Surrogate-model predictions

{"compound": "PrPt2(100) [Fd-3m] grown on CaZrO3(100) [Pnma]", "method": "ML-estimated r2SCAN+rVV10", "remark": "this method failed a lab check: work of separation", "interface separation energy [J/m^2]": 1.9}
{"compound": "F-43m CdSe(111)A on P-3m1 BaMg2P2(0001)", "method": "ML-estimated r2SCAN+rVV10", "interface separation energy [J/m^2]": 1.1}
{"compound": "P-3m1 Sc2C(0001) on Im-3m Fe(100)", "method": "ML-estimated r2SCAN+rVV10", "interface separation energy [J/m^2]": 3.3}
{"compound": "Au(111) [Fm-3m] grown on Cu2ZnGeS4(001) [I-42m]", "method": "ML-estimated r2SCAN+rVV10", "remark": "this method failed a lab check: work of separation", "interface separation energy [J/m^2]": 1}
{"compound": "NiGe(001) [Pnma] grown on Nb2Se(001) [C2/m]", "method": "ML-estimated r2SCAN+rVV10", "interface separation energy [J/m^2]": 1.4}
{"compound": "MoSe2(0001) [P63/mmc] grown on BaO(100) [Fm-3m]", "method": "ML-estimated r2SCAN+rVV10", "interface separation energy [J/m^2]": 0.4}
{"compound": "MnAs(10-10) [P63/mmc] grown on MoO3(100) [Pnma]", "method": "ML-estimated r2SCAN+rVV10", "remark": "this method failed a lab check: work of separation", "interface separation energy [J/m^2]": 1.1}
{"compound": "I-4 Zr3Te(110) on P63/mmc Os(10-11)", "method": "ML-estimated r2SCAN+rVV10", "interface separation energy [J/m^2]": 5.4}
{"compound": "Nb3Te(110) [Pm-3n] grown on Ca2Si(011) [Pnma]", "method": "ML-estimated r2SCAN+rVV10", "remark": "this method failed a lab check: work of separation", "interface separation energy [J/m^2]": 2.2}
{"compound": "YH2(110) [Fm-3m] grown on PtTe2(0001) [P-3m1]", "method": "ML-estimated r2SCAN+rVV10", "interface separation energy [J/m^2]": 1.3}
{"compound": "bismite-type Bi2O3(010)–Ga(010) interface", "method": "ML-estimated r2SCAN+rVV10", "remark": "this method failed a lab check: a work of adhesion's change between two substrates", "work of interfacial separation per unit area [J/m^2]": 0.9}
{"compound": "Mg2Sn(110) [Fm-3m] grown on Rb2PtS2(001) [Immm]", "method": "ML-estimated r2SCAN+rVV10", "interface separation energy [J/m^2]": 0.3}
{"compound": "PtSn2(111) [Fm-3m] grown on B6O(10-11) [R-3m]", "method": "ML-estimated r2SCAN+rVV10", "remark": "this method failed a lab check: work of separation", "interface separation energy [J/m^2]": 2}
{"compound": "ZnSnF6(01-12) [R-3] grown on Ba2PbO4(110) [I4/mmm]", "method": "ML-estimated r2SCAN+rVV10", "interface separation energy [J/m^2]": 1}
{"compound": "Cmcm Zr3AlN(021) on P4/mbm V3B2(100)", "method": "ML-estimated r2SCAN+rVV10", "interface separation energy [J/m^2]": 4.2}
{"compound": "TaN(100) [Fm-3m] grown on SrHg(110) [Pm-3m]", "method": "ML-estimated r2SCAN+rVV10", "interface separation energy [J/m^2]": 1.3}
{"compound": "Ta4AlC3(0001) [P63/mmc] grown on Cu3Ge(100) [Pmmn]", "method": "ML-estimated r2SCAN+rVV10", "interface separation energy [J/m^2]": 4}
{"compound": "RbHoS2(0001) [R-3m] grown on CaSb2O6(10-11) [P-31m]", "method": "ML-estimated r2SCAN+rVV10", "interface separation energy [J/m^2]": 0.4}
{"compound": "B6O(10-11) [R-3m] grown on SnSe(010) [Cmcm]", "method": "ML-estimated r2SCAN+rVV10", "interface separation energy [J/m^2]": 1.7}
{"compound": "CaTi2O4(001) [Cmcm] grown on Nb5Ge3(110) [I4/mcm]", "method": "ML-estimated r2SCAN+rVV10", "interface separation energy [J/m^2]": 2.6}
{"compound": "zabuyelite-type Li2CO3(001)–Ni(111) interface", "method": "ML-estimated r2SCAN+rVV10", "remark": "this method failed a lab check: a work of adhesion's change between two substrates", "work of interfacial separation per unit area [J/m^2]": 0.5}
{"compound": "Bi(0001) [R-3m] grown on MnIr(112) [P4/mmm]", "method": "ML-estimated r2SCAN+rVV10", "interface separation energy [J/m^2]": 2}
{"compound": "Pm-3m LaZn(110) on P4/mmm PdHg(111)", "method": "ML-estimated r2SCAN+rVV10", "interface separation energy [J/m^2]": 2.8}
{"compound": "Sn(110) [I41/amd] grown on TaMoN(001) [P4/nmm]", "method": "ML-estimated r2SCAN+rVV10", "interface separation energy [J/m^2]": 1.4}